Read every value below as a machine-learned estimate of what the stated method would give, not as a calculation or measurement. Some random noise has been added.

What does ML-predicted HSE06 give for the pairwise binding energy of β-Ga2O3 containing one In atom in place of a host Ga atom and a single Cu interstitial as nearest neighbours (remark: all defects neutral)? 1.1 eV.
When a film of TiN(001) on TiO2-ended SrTiO3(001) (cubic perovskite structure) with O at 6.6 atoms per nm² at the interface (remark: not checked against measurements) is treated with ML-predicted r2SCAN, the relaxed separation work is about 0.6 J/m².
Based on ML-predicted HSE06, the defect-pair binding energy (all species neutral, positive for attraction) for the nearest-neighbour pair of the Nb interstitial and Fe occupying one Sc site in Sc2O3 (Ia-3) is estimated at 4.0 eV.
In the case of SiGe with the Zn_Si substitutional defect sitting right next to the O_Si substitutional defect, the defect-pair binding energy (all species neutral, positive for attraction) from ML-predicted HSE06 is about 1.19 eV.
Within ML-predicted HSE06, the pair binding energy for a complex of the Cu_i defect and Ni at an interstitial site at nearest-neighbour separation in Ge (Fd-3m) (remark: all defects neutral) comes to about 0.8 eV.
Going by ML-predicted HSE06, the binding energy (cost of moving the two defects far apart, all species neutral) for substitutional Re on the Si site adjacent to a single Zr vacancy in zircon, ZrSiO4 should be 5.2 eV.
According to ML-predicted HSE06, the defect-pair binding energy (all species neutral, positive for attraction) for a complex of Hf substituting for Zn and the Ge-on-Zn substitution at nearest-neighbour separation in zinc-blende ZnSe equals 1.5 eV.
The ML-predicted r2SCAN value of the segregation energy per dopant atom for Zn on the Si sublattice where amorphous Sn0.6Zn0.4O1.6 meets Si(001) (remark: an idealized interface; a learned potential made the glass) is -1.75 eV.
For the Pt(111)/Al2SiO5(101) (andalusite structure) interface with an amount of F equivalent to 1/3 ML (remark: this method failed a lab check: a work of adhesion's change between two substrates), the ML-predicted r2SCAN+rVV10 relaxed work of separation (cost per unit area of detaching the film, with the impurity on the more favourable face) is 1.9 J/m².
